Machine-learning estimates, not calculations

- Immm V3B4 (001) covered by P4/mmm Sr2Nb5O9 (001): ML-estimated r²SCAN+rVV10 work of separation 4.44 J/m²
- Fm-3m Mg2Si (111) covered by P63/mmc Ti2GaC (0001): ML-estimated r²SCAN+rVV10 (remark: this method failed a lab check: work of separation) work of separation 2.3 J/m²
- P-3m1 Ag2BaS2 (0001) covered by R-3m Bi2Te2S (0001): ML-estimated r²SCAN+rVV10 work of separation 0.57 J/m²
- P6/mmm TiB2 (0001) covered by P21212 Pd7Se4 (010): ML-estimated r²SCAN+rVV10 work of separation 4.64 J/m²
- Pm-3m YZn(111) on Pm-3m TbZn(111): ML-estimated r²SCAN+rVV10 work of separation 2.98 J/m²
- P4/nmm SnO (001) covered by Cm AlGa3N4 (010) [wurtzite (11-20)]: ML-estimated r²SCAN+rVV10 work of separation 0.76 J/m²
- I-43d Bi4Si3O12 (100) covered by Pnma SrCO3 (101): ML-estimated r²SCAN+rVV10 work of separation 0.62 J/m²
- I4/mcm Mo5Si3 (110) covered by P4/mcc TaTe4 (100): ML-estimated r²SCAN+rVV10 work of separation 2.19 J/m²
- P42/mnm CoF2(100) on I41/amd HfSiO4(101): ML-estimated r²SCAN+rVV10 work of separation 1.58 J/m²
- Fm-3m Ca(111) on I4/mmm WSi2(110): ML-estimated r²SCAN+rVV10 work of separation 2.29 J/m²
- Cmcm FeAl6(001) on P63/mmc Ta4AlC3(0001): ML-estimated r²SCAN+rVV10 work of separation 4.02 J/m²
- Pnma PbCl2 (101) covered by Fm-3m MgO (100): ML-estimated r²SCAN+rVV10 work of separation 0.34 J/m²
- Pm-3m ZrIr3 (100) covered by P63/mmc Co (10-10): ML-estimated r²SCAN+rVV10 work of separation 4.61 J/m²
- P63/mmc Os (10-10) covered by P-6m2 MoP (10-10): ML-estimated r²SCAN+rVV10 work of separation 4.12 J/m²
- Pa-3 PtP2 (110) covered by I4/mmm HfH2 (112): ML-estimated r²SCAN+rVV10 (remark: this method failed a lab check: work of separation) work of separation 2.96 J/m²
- P6/mmm VB2 (10-11) covered by Fm-3m ErAs (100): ML-estimated r²SCAN+rVV10 work of separation 1.84 J/m²
- Pnma SrZnO2 (001) covered by P42/mnm MgF2 (110): ML-estimated r²SCAN+rVV10 work of separation 1.09 J/m²
- P4/mmm TaRu(101) on R-3m HgIn(01-12): ML-estimated r²SCAN+rVV10 work of separation 2.48 J/m²
- P63/mmc Hf (10-11) covered by Pm-3m YbHg (110): ML-estimated r²SCAN+rVV10 work of separation 2.55 J/m²
- Pm-3m RbAu (110) covered by P42/mmc PtS (101): ML-estimated r²SCAN+rVV10 work of separation 1.02 J/m²
- P42/nmc HgI2 (001) covered by R3m BaTiO3 (11-20): ML-estimated r²SCAN+rVV10 work of separation 0.32 J/m²
- R-3m KNdS2(10-14) on Fm-3m BaF2(110): ML-estimated r²SCAN+rVV10 work of separation 0.64 J/m²
- Fm-3m SrO (100) covered by Fd-3m MgSc2S4 (100): ML-estimated r²SCAN+rVV10 work of separation 0.8 J/m²
- Pnma SrCaGe (001) covered by Pm-3m YPt3 (100): ML-estimated r²SCAN+rVV10 (remark: this method failed a lab check: work of separation) work of separation 3 J/m²